Surrogate-model predictions

Immm K2PtS2(011) on P21/c TaON(11-1); surrogate r2SCAN+rVV10; W_sep 0.65 J/m^2